Output of a DFT surrogate for known or invented materials (not calculations).

Calculations on YGe on a ZnO(000-1) substrate with ML-r²SCAN with HSE06 band edges (remark: this method failed a lab check) yield an Ec − EF at the interface of 0.0 eV.
With an ML model of the study of adsorption in HSE06 (starting from r²SCAN's structures), we obtain for a Th2SnO6(110) slab (#136) a ΔE_H* (HSE06) of -0.9 eV.
With ML-r2SCAN, we obtain for TlY4S3 (#194) an elastic shear modulus of 44 GPa.
Calculations on NaCuCrCl6 (#5) with ML-r²SCAN+U+rVV10 (remark: without LO-TO splitting) yield a highest phonon wavenumber at q = 0 (without LO–TO splitting) of 336 cm-1.
With ML-r²SCAN+rVV10 with HSE06 band edges, we obtain for the interface between Co(0001) and MgAl2O4(001) an Ec − EF at the interface of 3.3 eV.
Calculations on Ca2Ga3Cu (#187) with ML-r2SCAN yield a plasma energy ħω_p of 4.7 eV.
Calculations on LiP (#61) with ML-r2SCAN yield a formation energy from the elements of -0.6 eV per atom.
With ML-r²SCAN+rVV10, we obtain for Bi(HSO3)(SO3) (#36) (remark: without LO-TO splitting) a highest phonon wavenumber at q = 0 (without LO–TO splitting) of 3208 cm-1.
With ML-r2SCAN, we obtain for the neutral point defect Vac_Ga in TaWGaPt2 (#59) (in the gallium-rich limit) a defect formation energy of 2.1 eV.
Calculations on Sc9Mn4Si6C3 (#4) with ML-r2SCAN yield a plasma energy ħω_p of 1.2 eV.
With ML-r2SCAN, we obtain for Dy12O16(PO4) (#197) an incompressibility of 139 GPa.
Calculations on a Mn4SiSn3B2Rh10(001) slab (#139) with ML-r2SCAN yield a surface energy per unit area of 1.5 J m-2.
With ML-r²SCAN+rVV10 with HSE06 band edges, we obtain for a ZrTe2 contact to single-layer TiS3 (remark: this method failed a lab check) an Ec − EF at the interface of 0.4 eV.
Calculations on Ni68Mo20Al12 glass with ML-r2SCAN (remark: a learned potential made the glass; the modulus is about 15% above a fully relaxed glass's) yield an elastic modulus of 143 GPa.
Calculations on the neutral point defect Vac_O in BiCuO2 (#194) (in the oxygen-rich limit) with ML-r²SCAN+U yield a defect formation energy of 3.1 eV.
Calculations on amorphous SiO2-TiO2-La2O3 (molar ratio 66.3:28.4:5.3) with ML-r2SCAN (remark: a learned potential made the glass) yield a form. energy of -3.0 eV per atom.
Calculations on a Pb2In3Cl7(100) slab (#36) with ML-r2SCAN yield an ionisation energy of 6.0 eV.
With ML-r²SCAN+rVV10, we obtain for I4/mmm Pt2Si(101) on P-3m1 CaCd2P2(0001) (remark: this method failed a lab check) an interfacial work of separation of 1.5 J m-2.
With ML-r2SCAN, we obtain for a Mg4TiN4(11-20) slab (#160) an ionisation energy of 3.9 eV.
Calculations on the tetragonal ZnF2(100)/rhombohedral KSmS2(10-14) heterointerface with ML-r²SCAN+rVV10 with HSE06 band edges (remark: 4f levels left out) yield a valence band offset of ZnF2 with respect to KSmS2 of -3.4 eV.
Calculations on Mn4Tc5 (#164) with ML-r²SCAN+rVV10 yield a predicted Eg of 0.0 eV.
Calculations on the Nb_Mn + Mn_Nb antisite pair in ScNb2Mn3 (#123) (charge: 0) with ML-r2SCAN yield an antisite pair formation energy (nearby sites) of 0.3 eV.
With ML-r2SCAN, we obtain for a dilute solid solution of scandium in β-W an impurity solution energy relative to its pure element of 0.5 eV.
With ML-r²SCAN+rVV10, we obtain for a Sb(111) slab (#223) an E_vac − EF of 4.5 eV.